Estimates, from a fitted model

# ML-estimated polycrystalline Poisson's ratio; ML-estimated Debye temperature [K]; ML-estimated point of fusion [K]; ML-estimated bulk modulus [gigapascals]
La1.8Nd0.2Te3: 0.29 202 1800 55
Ti2SnSi: 0.27 415 1700 119
LaAl0.94Ge4.06 [P6/mmm]: 0.31 273 1100 73
Ti0.75Zr0.25Co: 0.32 393 1700 155
DySnAu2: 0.40 162 1400 103
MgKNi2Sb2: 0.28 233 1100 44.6
WC0.094N0.846: 0.30 452 2400 388
PrSiSbO6: 0.30 500 1800 149
LiSe2Si: 0.24 237 950 30.9
La2Zr1.65Ce0.35O7: 0.29 473 2400 153
BeZrNi2N2: 0.29 520 1800 204
Gd2CaAl2O7: 0.25 587 2100 179
TmZn0.95In0.05: 0.27 259 1400 71
Ho2NbInSi2O11: 0.30 469 1800 148
CuCrPd [Fm-3m]: 0.33 326 1400 143
DySi4Co9: 0.28 461 1700 181